Learned estimates of DFT results for known or invented materials (not simulated directly).

Compound & Space group & Method & Result \\
\hline
Pd(001) on HfSiO4(100) (zircon structure) & - & ML-r2SCAN+rVV10 with HSE06 band edges & n-type Schottky barrier height 3.23 eV \\
Au2AgGa & Pnma & ML-r²SCAN & Drude plasma energy ħΩ_p 5.48 eV \\